# Output of a DFT surrogate (not calculations)

Calculations on tetragonal ScMnSb<sub>2</sub> (P4/nmm, no. 129) with ML-r2SCAN meta-GGA yield a free-carrier plasma energy without interband screening of 3.4 eV.

Calculations on V4SnAl (P4/m) with ML-r2SCAN meta-GGA yield a free-carrier plasma energy without interband screening of 2.2 eV.

With ML-r2SCAN meta-GGA, we obtain for rhombohedral Cs<sub>4</sub>Pt<sub>7</sub>Sn<sub>2</sub> (R-3m, no. 166) a free-carrier plasma energy without interband screening of 2.4 eV.

With ML-r2SCAN+rVV10, we obtain for Li3TaMo2Os2Ir4 (Immm) a free-carrier plasma energy without interband screening of 4.5 eV.

Calculations on monoclinic Hf<sub>5</sub>Sn<sub>4</sub>Bi<sub>12</sub>Pd<sub>12</sub>N<sub>9</sub> (C2/m, no. 12) with ML-r2SCAN+rVV10 yield a free-carrier plasma energy without interband screening of 2.9 eV.

Calculations on Li2Y2B7Ru6 (P-1) with ML-r2SCAN meta-GGA yield a free-carrier plasma energy without interband screening of 2.4 eV.

With ML-r2SCAN meta-GGA, we obtain for PdAgCo2 (P4/mmm) a free-carrier plasma energy without interband screening of 6.4 eV.

With ML-r2SCAN+rVV10, we obtain for trigonal Fe<sub>2</sub>CoTe<sub>6</sub> (P-3m1, no. 164) a free-carrier plasma energy without interband screening of 3.0 eV.